crystal  symmetry  system  method  surface energy [J/m²]
zinc cadmium sulfide (ZnCd₂S₃)  Cc, #9  (33-1) face  ML-r²SCAN+rVV10  0.62